Rough figures, taken from calculations and perturbed at random

Task: estimate the approximate HSE06 result for P on Si's site next to S on Si's site in silicon.
Answer: pair binding energy at total charge +1 1.02 eV

Task: estimate the approximate HSE06 result for the nearest-neighbour configuration of the V_O defect and Si at a site normally held by Hf in monoclinic HfO2.
Answer: complex binding energy for total charge +2 1.08 eV

Q: What does approximate HSE06 give for the nearest-neighbour configuration of Cd at a site normally held by Ga and a single F interstitial in wurtzite GaN (remark: Cd_Ga–F_i can rearrange into a lower defect; F_i can rearrange into a lower defect)?
A: The energy lowering upon pairing, Cd_Ga(-1) + F_i(0) → Cd_Ga–F_i(-1) is 0.34 eV.

Q: What does approximate HSE06 give for Zn on the Al site next to the Al vacancy in alpha-Al2O3 (remark: Zn_Al–v_Al(-4) may not be converged; Zn_Al–v_Al can rearrange into a lower defect; v_Al can rearrange into a lower defect)?
A: The binding energy (positive if they attract) (Zn_Al(-1) + v_Al(-3) → Zn_Al–v_Al(-4)) is -1.47 eV.